Estimated by a model fitted to DFT

* β-Si3N4, nearest-neighbour configuration of the Zn_Si substitutional defect and Nb at a site normally held by Si: estimated HSE06 association energy for Nb_Si(+1) + Zn_Si(0) → Nb_Si–Zn_Si(+1) 0.52 eV
* diamond cubic Si (Fd-3m), Li_i defect next to O at a site normally held by Si: ML-HSE06 (remark: shallow levels aren't counted) transition level below conduction band (+1/0) 0.49 eV
* zinc-blende BN, Al on the B site paired with Ga substituting for B: estimated HSE06 binding energy of the -1 complex -0.12 eV
* C (Fd-3m), As on C's site next to Ru on C's site: ML-predicted HSE06 equilibrium binding energy at mid-gap -0.16 eV
* hafnon, HfSiO4, C on O's site next to C on Si's site: ML-predicted HSE06 (remark: shallow levels aren't counted) (+4/+2) level measured from the valence band maximum 2.51 eV
* HfZrO4, P(i) [+3], ordered ferroelectric: estimated HSE06 migration barrier 1.51 eV
* InGaZnO4 (P2/m), complex of Mn occupying one Zn site and one Mg atom in place of a host Zn atom at nearest-neighbour separation, an ordered alloy: ML-estimated HSE06 binding energy for E_F pinned at the conduction band's bottom 0.01 eV
* bixbyite In2O3 (Ia-3), nearest-neighbour configuration of the Te-on-O substitution and Ga occupying one In site: surrogate HSE06 E_B (neutral) 0.71 eV